Values estimated by a neural network for materials that may not exist (not simulated directly).

Task: estimate the ML-PBEsol result for La2SiTePd5Pt2 (I4/mmm, tetragonal).
Answer: formation energy -0.8 eV/atom

Task: estimate the ML-r²SCAN result for LaY7Si4Pt12 (Pm, monoclinic).
Answer: formation energy -1.3 eV/atom

Q: What does ML-r²SCAN give for Zr8NbAl2Sn4N4 (Pmm2, orthorhombic)?
A: The formation energy is -1.0 eV/atom.

Q: What does ML-r2SCAN+U give for Y10Zn6O21 (Pm, monoclinic)?
A: The formation energy is -3.1 eV/atom.

Q: What does ML-r2SCAN+rVV10 give for Na2Ir4Th4C5 (P-3m1)?
A: The formation energy is -0.4 eV/atom.

Task: estimate the ML-r²SCAN result for K4Ga2BiAs (Amm2).
Answer: formation energy -0.5 eV/atom

Task: estimate the ML-r²SCAN result for CaPtZn3Ge (P-6m2, hexagonal).
Answer: formation energy -0.5 eV/atom

Q: What does ML-r2SCAN+rVV10 give for Li14Ca4Zr7Tl14AgTe33 (I4/mmm, tetragonal)?
A: The formation energy is -1.0 eV/atom.

Task: estimate the ML-r²SCAN result for Zn2InC (R3m, rhombohedral).
Answer: formation energy 0.1 eV/atom

Task: estimate the ML-r²SCAN result for Te2ZnO3 (Pnma, orthorhombic).
Answer: formation energy -1.0 eV/atom

Task: estimate the ML-r²SCAN result for KNbWO6 (P21/c).
Answer: formation energy -2.6 eV/atom

Q: What does ML-HSE06+D3 give for HgGa2S4 (I-4, tetragonal)?
A: The formation energy is -0.6 eV/atom.